# Machine-learning estimates for possibly hypothetical materials

[ML-DFT-r2SCAN] Ho5CuNi6S8 [#157]: resistivity at 300 K = 79 μΩ cm
[ML-DFT-r2SCAN] Pd2Ta3Ru [#194]: resistivity at 300 K = 55 μΩ cm
[ML-DFT-PBEsol] ScTi4N5 [#87]: resistivity at 300 K = 16 μΩ cm
[ML-DFT-r2SCAN] Ba5O4 [#166]: resistivity at 300 K = 80 μΩ cm
[ML-DFT-PBEsol] TiWZn [P4/nmm]: resistivity at 300 K = 23 μΩ cm
[ML-DFT-r2SCAN] Hf6In3CN2 [P63/mcm]: resistivity at 300 K = 38 μΩ cm
[ML-DFT-r2SCAN] Ca3Si9Pd2Pt [F-43m]: resistivity at 300 K = 64 μΩ cm
[ML-DFT-r2SCAN] YZr7CN7 [#139]: resistivity at 300 K = 19 μΩ cm
[ML-DFT-r2SCAN] LaZn5As3 [#63]: resistivity at 300 K = 79 μΩ cm
[ML-DFT-r2SCAN] MgRh6Zn [C2/m]: resistivity at 300 K = 39 μΩ cm
[ML-DFT-r2SCAN] LaTl [#2]: resistivity at 300 K = 99 μΩ cm
[ML-PBEsol+SOC] Sc5Ti6V4Ir2Pt3 [#166]: resistivity at 300 K = 122 μΩ cm
[ML-DFT-PBEsol] Mg3U6Cu6BiSb8 [#139]: resistivity at 300 K = 65 μΩ cm
[ML-DFT-PBEsol] MnAu5Al [P4/mmm]: resistivity at 300 K = 11 μΩ cm
[ML-DFT-PBEsol] Hf2Mg7Co18Pt9 [#107]: resistivity at 300 K = 23 μΩ cm
[ML-DFT-r2SCAN] CsRbReS4 [#11]: resistivity at 300 K = 145 μΩ cm
[ML-DFT-PBEsol] MoPd2 [#71]: resistivity at 300 K = 13 μΩ cm
[ML-DFT-PBEsol] SrPd3As2 [#12]: resistivity at 300 K = 73 μΩ cm
[ML-DFT-r2SCAN] Ac5Ti2Rh2O15 [#204]: resistivity at 300 K = 118 μΩ cm
[ML-DFT-r2SCAN] Y3Fe2GeB2Ru2 [R-3m]: resistivity at 300 K = 91 μΩ cm
[ML-DFT-r2SCAN] Ta3V8Au [#156]: resistivity at 300 K = 83 μΩ cm
[ML-DFT-r2SCAN] Y8TaN6 [#223]: resistivity at 300 K = 54 μΩ cm
[ML-DFT-PBEsol] Hf4Re2Tc2IrRu3 [#187]: resistivity at 300 K = 55 μΩ cm
[ML-DFT-r2SCAN] TiV2Al6 [#65]: resistivity at 300 K = 29 μΩ cm